Machine-learning estimates, not calculations

wurtzite AlN (P63mc), complex of substitutional P on the N site and Fe at a site normally held by Al at nearest-neighbour separation | estimated HSE06 | defect-pair binding energy for Fe_Al(0) + P_N(+2) → Fe_Al–P_N(+2) 1.12 eV
monoclinic HfO2, one C atom in an interstitial position immediately neighbouring a single I atom replacing O | ML-estimated HSE06 | binding energy for all-neutral constituents 2.54 eV
silicon, extra Cl atom between lattice sites paired with one Li atom in an interstitial position at nearest-neighbour distance | ML-HSE06 | binding energy (Fermi level at the conduction band's bottom) 0.68 eV
α-SnO, first-neighbour pair formed by the S_O substitutional defect and a vacant O site | ML-predicted HSE06 | binding energy (positive if they attract) (S_O(0) + v_O(+2) → S_O–v_O(+2)) 0.3 eV
m-ZrO2, complex of substitutional Sr on the Zr sublattice and an O atom at an interstitial site | estimated HSE06 | binding energy, neutral complex from neutral partners 1.5 eV
β-Si3N4, nearest-neighbor pair of a V_Si vacancy and substitutional Sn on the Si sublattice | ML-estimated HSE06 | reaction energy gain for Sn_Si(0) + v_Si(-4) → Sn_Si–v_Si(-4) 0.65 eV
bixbyite In2O3, nearest-neighbour configuration of the Se-on-O substitution and N occupying one O site | ML-estimated HSE06 | binding energy (positive if they attract) (N_O(+3) + Se_O(+2) → N_O–Se_O(+5)) -0.5 eV
α-quartz SiO2 (P3221), Ga at a site normally held by Si immediately neighbouring the P_O substitutional defect | ML-HSE06 | binding energy evaluated at the valence band's top 5.92 eV
MgO (Fm-3m), complex of a single Zr atom replacing Mg and one Zr atom in place of a host Mg atom at nearest-neighbour separation | ML-HSE06 | binding energy associated with Zr_Mg(+1) + Zr_Mg(+2) → Zr_Mg–Zr_Mg(+3) -0.72 eV
h-BN (P63/mmc), Ta_B-F_i complex | ML-estimated HSE06 | binding energy of the neutral pair 4.67 eV
C (Fd-3m), As on C's site next to interstitial N | ML-HSE06 | binding energy of the complex formed via As_C(+1) + N_i(+1) → As_C–N_i(+2) -0.88 eV
hexagonal La2O3, Ti substituting for La next to a Ni interstitial | surrogate HSE06 | binding energy in the neutral charge state 0.65 eV
wurtzite GaN, Nb_Ga-Co_i complex | ML-estimated HSE06 | stabilization energy of the pair in Nb_Ga(+2) + Co_i(+2) → Nb_Ga–Co_i(+4) -1.62 eV
cuprite Cu2O, In atom occupying a Cu site next to a Cr interstitial | ML-predicted HSE06 | fixed-charge binding energy (q = +2) -0.22 eV
Ge-I, F interstitial adjacent to substitutional Sn on the Ge site | estimated HSE06 | pair binding energy for a Fermi level at the valence band's top -0.02 eV
wurtzite ZnO (P63mc), Cl atom occupying an O site next to Ge in place of one Zn atom | ML-HSE06 | binding energy (positive if they attract) (Cl_O(+1) + Ge_Zn(0) → Cl_O–Ge_Zn(+1)) 0.05 eV